These notes report only estimates from a machine-learned model of what the named methods would give, not calculations or measurements. Some random noise has been added.

The estimated DFT-HSE06 incremental interstitial binding energy for Cl at an interstitial site bound to the vacancy-dopant cluster C3V in Si (remark: all defects neutral) is 5.08 eV.
Question: For a complex of Mn in an interstitial position and Cu in an interstitial position in Ge, what is the binding energy (positive if they attract) (between neutral defects) in estimated DFT-HSE06? Answer: about 0.8 eV.
For a system consisting of an extra Mn atom between lattice sites added to a vacancy with four N on neighbouring lattice sites in silicon-I, the estimated DFT-HSE06 incremental binding energy (separate cluster and interstitial minus the combined complex, all neutral) is 0.6 eV.
What does estimated DFT-HSE06 give for the interstitial-to-cluster binding energy of diamond cubic Si (Fd-3m) containing the Li interstitial attached to a cluster of four P substituted next to a vacancy (remark: all defects neutral)? 2.8 eV.
